Surrogate-model predictions

PtCoO2(01-12) (R-3m)/Mo(110) (Im-3m) junction by ML-estimated r²SCAN+rVV10 → work of interfacial separation 4 J m⁻²
NbGe2(0001) (P6_222)/SiTe2(10-10) (P-3m1) junction by ML-estimated r²SCAN+rVV10 → work of interfacial separation 1.5 J m⁻²